Learned estimates of DFT results for materials that may not exist (not simulated directly):

We ran ML-r2SCAN+rVV10 on Tl2BaSnTe4 in P-421c and found that its net magnetic moment μ is 0.00 μB per atom.
When Y6Bi3Sb2Se in C2/m is calculated with ML-r2SCAN+rVV10, the imaginary part of the dielectric constant due to interband transitions at 0.75 eV is 1.0.
We ran ML-r²SCAN on Ti3NiRu2 in Cmmm and found that its ρ0 × λ is 20 ×10⁻¹⁶ Ω m².
We ran ML-r²SCAN on EuPdIn4 in Cmcm and found that its elastic tensor component C66 is 27 GPa.
When a Si-for-Ga substitution in GaAl2N3 in Cc (in the growth limit that most favours this defect) is calculated with ML-r2SCAN with HSE06 band edges (remark: further charges may be stable), the charge-state +1 formation energy (EF at the VB maximum) is -2.8 eV.
When Ba2Hf3O8 in C2/m is calculated with ML-r2SCAN with spin–orbit coupling, the SOC-induced valence-band spin splitting is 0.0 meV.
We ran ML-r2SCAN+U on CuPO3 in C2/m and found that its volume scaling exponent of the magnetic moment is 0.0.
We ran ML-r2SCAN+rVV10 on CaSr2MnS4 in Cmcm and found that its volume scaling exponent of the magnetic moment is 0.1.
When Y2BeAlFe3Ru3 in I4/mmm is calculated with ML-r²SCAN, the N(EF) is 0.53 per eV per atom.
When Tl2SnSb2O6 in Cmc21 (at 300 K) is calculated with ML-r2SCAN+rVV10, the lattice thermal conductivity of a polycrystal with 100 nm grains is 0.9 W/mK.
We ran ML-r²SCAN on Sc8Sb4S3 in R-3m and found that its reflectivity (633 nm) is 40 %.
When a trigonal Co2AlSi2(0001)/orthorhombic Ag3AsS4(010) stack is calculated with ML-r2SCAN+rVV10, the interface dipole potential step ΔV is -0.2 eV.
We ran ML-r²SCAN on Bi6Ir3PdPt2Au24 in Cmmm and found that its maximum integrated spin magnetization within an atomic sphere is 0.5 μB.
We ran ML-HSE06 on Sr2CoF6 in P21/c and found that its predicted smallest direct gap is 5.1 eV.
When SrCa4Zn4Te2Se2O7 in P3m1 (at 300 K) is calculated with ML-r²SCAN, the lattice thermal conductivity along [001] is 1.7 W/mK.
When Y3Au4Zn2 in C2/m is calculated with ML-r²SCAN, the cohesive energy (E_coh) is 4.0 eV per atom.